At the ML-DFT-HSE06 level, amorphous Y73Ti14Sc13 oxide (remark: a learned potential made the glass) shows a predicted band gap Eg including band-tail states of 4.61 eV.

At the ML-DFT-HSE06 level, amorphous Sb64Al29La7 oxynitride with 12% N (remark: a learned potential made the glass) shows a predicted band gap Eg including band-tail states of 3.31 eV.

At the ML-DFT-r2SCAN level, a-Si–Ta–O–N (21.1 at.% Si, 11.9 at.% Ta, 56.9 at.% O and 10 at.% N) (remark: a learned potential made the glass) shows a predicted band gap Eg including band-tail states of 2.82 eV.

At the ML-DFT-HSE06 level, a-GeTeSe (atomic ratio Ge:Te:Se = 22:66:12) (remark: a learned potential made the glass) shows a predicted electronic gap not counting tail states of 1.37 eV.

According to ML-DFT-HSE06, a-Si–Al–O–N (27.9 at.% Si, 11.4 at.% Al, 36.4 at.% O and 24.3 at.% N) (remark: a learned potential made the glass) has a predicted band gap Eg including band-tail states of 4.57 eV.

At the ML-DFT-HSE06 level, a-GeSbS (atomic ratio Ge:Sb:S = 19:26:55) (remark: a learned potential made the glass) shows a predicted electronic gap not counting tail states of 2.21 eV.

At the ML-DFT-r2SCAN level, a-Si–Ta–O (21.9 at.% Si, 9.8 at.% Ta and 68.3 at.% O) (remark: a learned potential made the glass) shows a predicted band gap Eg including band-tail states of 4.17 eV.

At the ML-DFT-HSE06 level, amorphous Si48S52 (remark: a learned potential made the glass) shows a predicted electronic gap not counting tail states of 2.87 eV.